Properties predicted by machine learning for materials that may not exist (not simulated directly)

Compound	Space group	System	Theory	Remark	Result
VNbSrO6 (0 0 1) surface	C2, #5	-	ML-r2SCAN	-	surface energy γ 0.75 J/m²
ZrBi6O12	R-3, #148	-	ML-r²SCAN+rVV10	-	estimated energy band gap 0.00 eV
TaGaRa2O6	Fm-3m, #225	-	ML-HSE06	-	estimated energy band gap 5.40 eV
NaAsTe2	P-1, #2	neutral tellurium monovacancy (V(Te)), tellurium chemical potential at its upper limit	ML-r²SCAN+rVV10	-	formation energy 0.87 eV
Sc2GeO5	C2/c	Sb on Ge's site	an ML model of the study of a defect (r²SCAN, against HSE06's band edges)	further charges may be stable	defect formation energy for a midgap Fermi level, minimized over the allowed atomic chemical potentials 1.01 eV
RbH2PO4	Fdd2, #43	-	ML-r²SCANh	-	ε∞ 2.21
CdSrPH	P3m1, #156	-	ML-HSE06 with spin-orbit coupling where it matters, averaged at 300 K, over all directions	-	average effective mass of holes with the HSE06 hybrid functional 0.52 m0
Os(0001) on PbO(001) (litharge structure)	-	-	ML-r²SCAN+rVV10 with HSE06 band edges	-	Schottky barrier to the conduction band 0.68 eV